Approximate values from a learned model for real and hypothetical materials (not simulated directly):

ML-r²SCANh run on dysprosium oxyfluoride (DyOF) [R-3m, no. 166] finished: static dielectric constant ε0 = 11.8
ML-r²SCAN run on Mg2AgSbO6 [I4/m, no. 87] finished: static dielectric constant ε0 = 14.3
ML-r²SCAN and r²SCAN+rVV10 run on CdGaSbTe [Pca21, no. 29] finished: static dielectric constant ε0 = 13.5
ML-r²SCAN run on YTiAsO6 [P-31c, no. 163] finished: static dielectric constant ε0 = 20.1
ML-r²SCAN run on K2Lu2Si3O10 [Fdd2, no. 43] finished: static dielectric constant ε0 = 8.9
ML-r²SCAN and r²SCAN+rVV10 run on zinc indium aluminum telluride ZnInAlTe4 [P2/m, no. 10] finished: static dielectric constant ε0 = 10.6
ML-r²SCAN run on GdIn2Cl3O3 [C2/m] finished: static dielectric constant ε0 = 9.8
ML-r²SCAN run on P-copper tungsten sulfide finished: static dielectric constant ε0 = 5.84